ScB12 in contact with BeTe(001) was studied in ML-r²SCAN, where its specific interface energy γ_i equals 1.51 J m⁻².